formula & functional & areal energy density of the interface [J m-2] \\
\hline
YB12/c-BN (001) metal-semiconductor junction & ML-r2SCAN meta-GGA & 2.67 \\
VPd3/GaN (10-10) metal-semiconductor junction & ML-r2SCAN meta-GGA & 1.35 \\
V3Sn/InAs (110) metal-semiconductor junction & ML-r2SCAN meta-GGA & 0.69 \\
Y2In/c-BN (001) metal-semiconductor junction & ML-r2SCAN meta-GGA & 2.11 \\
ZrGa2/AlGaAs2 (001) metal-semiconductor junction & ML-r2SCAN meta-GGA & 0.69 \\
NbGa3/Si (001) metal-semiconductor junction & ML-r2SCAN meta-GGA & 1.14 \\
MoSi2/F-terminated diamond (111) metal-semiconductor junction & ML-r2SCAN meta-GGA & -3.36 \\
Ta2Si/ZnO (000-1) metal-semiconductor junction & ML-r2SCAN meta-GGA & -1.03 \\
ZrW2 on AlSb(001) & ML-r2SCAN meta-GGA & 0.70 \\
IrSn on AlGaAs2(001) & ML-r2SCAN meta-GGA & 0.86 \\
CaAu5 on Cd2SeTe(001) & ML-r2SCAN meta-GGA & -0.19 \\
Hf3Rh5/InAs (001) metal-semiconductor junction & ML-r2SCAN meta-GGA & 0.81 \\
ErAu on ZnO(000-1) & ML-r2SCAN meta-GGA & -4.23 \\
MnSi/CdSe (000-1) metal-semiconductor junction & ML-r2SCAN meta-GGA & 1.96 \\
Dy on β-Ga2O3(001) & ML-r2SCAN meta-GGA & -6.58 \\
VSn2/ZnO (000-1) metal-semiconductor junction & ML-r2SCAN meta-GGA & -0.16 \\
ZrGe/AlGaN2 (0001) metal-semiconductor junction & ML-r2SCAN meta-GGA & 1.04 \\
IrGe/N-terminated diamond (001) metal-semiconductor junction & ML-r2SCAN meta-GGA & 3.77 \\
ZrNi3/3C-SiC (110) metal-semiconductor junction & ML-r2SCAN meta-GGA & 1.77 \\
Pd/Ge (111) metal-semiconductor junction & ML-r2SCAN meta-GGA & -2.82 \\
IrO2 on Ge(001) & ML-r2SCAN meta-GGA & -1.27 \\
ErH2 on GaN(000-1) & ML-r2SCAN meta-GGA & 0.59 \\
Cr3Ga/InGaAs2 (001) metal-semiconductor junction & ML-r2SCAN meta-GGA & 1.54 \\
Lu/ZnSe (001) metal-semiconductor junction & ML-r2SCAN meta-GGA & -2.83 \\